Machine-learning estimates, not calculations

{"formula": "4H-SiC", "case": "C vacancy beside Nb in place of one C atom", "xc": "estimated HSE06", "binding energy (positive if they attract) (Nb_C(+1) + v_C(+2) → Nb_C–v_C(+3)) [eV]": 0.47}